| Formula | Space group | Theory | ω_p [eV] |
|---|---|---|---|
| Mg₃Ni₂In₂ | R3̄m, rhombohedral | ML-r²SCAN | 5.46 |
| LaYPdZn | Amm2 | ML-r²SCAN | 3.23 |
| Ta₃WRu₂ | P4/mmm, tetragonal | ML-r²SCAN | 4.27 |
| Mg2PdSn | F-43m | ML-r²SCAN | 5.25 |